Estimates for ideal, clean interfaces

Within ML-estimated r²SCAN+rVV10, a cubic PrB6(111)/orthorhombic TiB(101) junction is found to have a work of separation W_sep of 3.19 J/m².
Within ML-estimated r²SCAN+rVV10, a cubic RuAl(100)/tetragonal BaO2(001) junction (remark: this method failed a lab check: work of separation) is found to have a work of separation W_sep of 3.55 J/m².